Values estimated by a neural network for possibly hypothetical materials (not simulated directly)

## Mg3Ge2As2O12 [P-1]
ML-r²SCAN+U results
Young's modulus (Y): 210 GPa

## Ag14 Cu4 Ge12 La6 Mg3 [P4/m, no. 83]
ML-DFT-r2SCAN results
worst-axis resistivity scaling figure of merit ρ0 × λ: 48.0 ×10⁻¹⁶ Ω m²

## Mn4PbAs3 [Pmm2]
ML-DFT-r2SCAN results
Young's modulus (Y): 79 GPa

## Lu1 O1 P1 Zn1 [R3̄m, no. 166], at 300 K
ML-DFT-r2SCAN results
off-diagonal contribution to lattice thermal conductivity in percent: 2.7

## Ag5 Fe2 Pt2 Sn6 [P1̄, no. 2]
ML-DFT-r2SCAN results
localised surface plasmon Q factor (−ε1/ε2) for 633 nm light: 0.35

## Ca1 Cr1 Ga1 La1 O6 [Pc, no. 7]
ML-r²SCAN+U and HSE06 results
max. e31,f (clamped film): 0.57 C/m²

## Rh1 Ru2 Sr1 [Cmcm, no. 63]
ML-DFT-r2SCAN results
optical reflectivity R at 650 nm: 60.3 %

## Co3 Fe1 Ge4 [Im3̄m, no. 229]
ML-DFT-r2SCAN results
bulk modulus (K): 176 GPa

## Bi1 K1 O2 [Cc, no. 9]
ML-r²SCAN+rVV10 results
atomisation energy per atom: 3.79 eV atom⁻¹

## Mg1 Sb1 Se4 Zn2 [I4̄2m, no. 121]
ML-r²SCAN+rVV10 results
optical reflectivity R at 450 nm: 27.0 %

## Ge1 Na2 P4 Zn3 [C222, no. 21]
ML-r²SCAN shifted to the HSE06 gap results
RI at 589 nm: 3.39

## Ba9 Ga10 Ra6 Te30 [R3̄, no. 148]
ML-r²SCANh, of the electrons alone, at long wavelengths results
birefringence δ: 0.039